| compound | space group | system | theory | remark | result |
|---|---|---|---|---|---|
| film of cubic CsCl(110) on tetragonal PbTiO3(210) | - | - | ML-r2SCAN+rVV10 | this method failed a lab check | work of separation W_sep 0.71 J/m^2 |
| BeGa2GeN4 | Pc | (010) surface | an ML model of the study of adsorption in HSE06+D4 (starting from r2SCAN's structures) | - | energy of adsorption of hydrogen from D4-corrected HSE06 -0.64 eV |
| monoclinic V2O5(001)/cubic PbS(110) heterointerface | - | - | ML-r2SCAN+rVV10 with HSE06 band edges | - | valence band offset E_v(V2O5) − E_v(PbS) -2.62 eV |
| NaVN2 | R32, rhombohedral | neutral Vac_N, N-rich | ML-r²SCAN | - | energy of formation 2.38 eV |